Approximate values from a learned model for materials that may not exist:

[ML-r²SCAN+rVV10 with HSE06 band edges] NiGe (101)/Ba₃As₂O₈ (0001) (remark: this method failed a lab check): hole Schottky barrier = 3.74 eV
[ML-r²SCAN+rVV10 with HSE06 band edges] P6/mmm YSi2(10-10) on P212121 BeO2H2(001) (remark: this method failed a lab check): hole Schottky barrier = 5.41 eV
[ML-r²SCAN+rVV10 with HSE06 band edges] PdCoO₂ (011̄2)/LiAlSi (110) (remark: this method failed a lab check): hole Schottky barrier = 0.24 eV
[ML-r²SCAN+rVV10 with HSE06 band edges] YPt₃ (111)/Pd₃P₂S₈ (0001) (remark: this method failed a lab check): hole Schottky barrier = 1.79 eV
[ML-r²SCAN+rVV10 with HSE06 band edges] ZrS (001)/tetragonal HfO₂ (001) (remark: this method failed a lab check): hole Schottky barrier = 5.17 eV
[ML-r²SCAN+rVV10 with HSE06 band edges] monoclinic MoO₂ (010)/FeAs₂ (101) (remark: this method failed a lab check): hole Schottky barrier = 0.80 eV
[ML-r²SCAN+rVV10 with HSE06 band edges] HoMg (100)/cubic ZnS (110) (remark: this method failed a lab check; 4f levels left out): hole Schottky barrier = 2.31 eV
[ML-r²SCAN+rVV10 with HSE06 band edges] TbHg (110)/CaO (100), coincidence cell 2 (remark: this method failed a lab check; 4f levels left out): hole Schottky barrier = 4.38 eV
[ML-r²SCAN+rVV10 with HSE06 band edges] Cr₂AlC (0001)/MgS (100) (remark: this method failed a lab check): hole Schottky barrier = 3.43 eV
[ML-r²SCAN+rVV10 with HSE06 band edges] TaB₂ (101̄2)/PrBr₃ (101̄0) (remark: this method failed a lab check; 4f levels left out): hole Schottky barrier = 3.56 eV
[ML-r²SCAN+rVV10 with HSE06 band edges] Pm-3m ZrRu(110) on P4/nbm BaAl2Te4(100) (remark: this method failed a lab check): hole Schottky barrier = 1.58 eV
[ML-r²SCAN+rVV10 with HSE06 band edges] Mo₂C (101)/Nd₂O₃ (011̄1) (remark: this method failed a lab check; 4f levels left out): hole Schottky barrier = 3.70 eV